ML-r²SCAN+rVV10 with HSE06 band edges gives KBr (110) with a Pt (111) overlayer an electron barrier of 2.92 eV.
ML-r²SCAN+rVV10 with HSE06 band edges gives Ca-terminated CaSnO₃ (010) with an Ir (111) overlayer an electron barrier of 1.00 eV.
ML-r²SCAN+rVV10 with HSE06 band edges predicts that Na(110) on ZrO2(101) (tetragonal zirconia structure) has an electron barrier of 0.57 eV.
ML-r²SCAN+rVV10 with HSE06 band edges gives In(101) on LaGaO3(100) (orthorhombic perovskite structure) an electron barrier of 1.69 eV.
ML-r²SCAN+rVV10 with HSE06 band edges predicts that 4H-structured SiC (112̄0) with a TiAl (101) overlayer has an electron barrier of 1.31 eV.
ML-r²SCAN+rVV10 with HSE06 band edges predicts that Sc₂O₃ (110) with an Ir (001) overlayer has an electron barrier of 2.71 eV.
ML-r²SCAN+rVV10 with HSE06 band edges gives rutile-structured SiO₂ (100) with a NiAl (110) overlayer an electron barrier of 2.63 eV.
ML-r²SCAN+rVV10 with HSE06 band edges predicts that Nb(110) on Sr-ended SrSnO3(010) (orthorhombic perovskite structure) has an electron barrier of -0.23 eV.
ML-r²SCAN+rVV10 with HSE06 band edges gives Ag(111) on SiO2(111) (α-cristobalite structure) an electron barrier of 4.79 eV.
ML-r²SCAN+rVV10 with HSE06 band edges predicts that Cu₂O (111) with a Pb (111) overlayer has an electron barrier of 0.90 eV.
ML-r²SCAN+rVV10 with HSE06 band edges predicts that LaAlO₃ (101̄0) with a Rh (111) overlayer has an electron barrier of 2.40 eV.
ML-r²SCAN+rVV10 with HSE06 band edges gives NaF (110) with a Ni (001) overlayer an electron barrier of 3.16 eV.
ML-r²SCAN+rVV10 with HSE06 band edges predicts that Os(0001) on B2O3(01−11) (trigonal boria structure) has an electron barrier of 3.66 eV.
ML-r²SCAN+rVV10 with HSE06 band edges predicts that Sn-terminated SrSnO₃ (010) with a Rh (001) overlayer has an electron barrier of 1.30 eV.
ML-r²SCAN+rVV10 with HSE06 band edges predicts that Na(110) on Ga2O3(0001) (corundum structure) has an electron barrier of 0.39 eV.
ML-r²SCAN+rVV10 with HSE06 band edges predicts that Pt(111) on LiCl(110) (rock salt structure) has an electron barrier of 4.67 eV.